Output of a DFT surrogate for known or invented materials.

Within ML-r2SCAN, orthorhombic NiCo2Cr6C3 (Pmm2, No. 25) is found to have a mean linear CTE at 300 K of 9.2 10⁻⁶/K. Within ML-r2SCAN, tetragonal Sn8Pd40ScTi7 (I4/mmm, No. 139) is found to have a shear modulus of 65 GPa. Within ML-r2SCAN, tetragonal ordered Sn0.25Ge0.5Si0.25 (I-42d, No. 122) (remark: without LO-TO splitting) is found to have a highest-frequency Γ mode without LO–TO splitting of 392 1/cm. Within ML-r2SCAN, hexagonal LaCO3F (P-62m, No. 189) (remark: without LO-TO splitting) is found to have a highest-frequency Γ mode without LO–TO splitting of 1524 1/cm. Within ML-r2SCAN, orthorhombic MoWZr4C2N2 (Pmma, No. 51) is found to have a shear modulus of 164 GPa. Within ML-r2SCAN, orthorhombic ZnGa2Y6 (Immm, No. 71) is found to have an estimated band gap of 0.00 eV. Within ML-HSE06, tetragonal In3TiSc3Zr21S16 (I-42d, No. 122) is found to have an estimated band gap of 0.00 eV. R-3m Cs2O(0001)/Pca21 ZrO2(100), coincidence cell 2 was studied in ML-r²SCAN+rVV10 (remark: this method failed a lab check), where its interfacial work of separation equals 0.34 J/m². Within ML-r²SCAN+rVV10 with HSE06 band edges, P-31m InSiTe3(0001) on P63/m Si3N4(0001) is found to have a VBO (film − the substrate) of 0.36 eV. Within ML-r2SCAN, tetragonal Al2OsCo(111) (P4/mmm, No. 123) is found to have a r2SCAN-calculated adsorption energy E_ads for OH of -0.87 eV. a film of P63/mmc MoTe2(0001) on F-43m SiGe(110), coincidence cell 2 was studied in ML-r²SCAN+rVV10 with HSE06 band edges, where its VBO (film − the substrate) equals -0.33 eV. Within ML-r²SCANh, MgH2F6 (C2/c) is found to have a static dielectric constant ε_0 of 4.67.